Learned estimates of DFT results for materials that may not exist:

Calculations on a Ga dopant on a C site in C₁₆H₁₀N₄O₅ (space group C2/c, no. 15) with ML-DD-RSH-CAM (remark: further charges may be stable) yield a donor level (+1/0) above E_v of 1.75 eV.